Mg3InSn4 (P4/mmm) / ML-r²SCAN / binding energy per atom relative to free atoms (SOC included) 2.44 eV per atom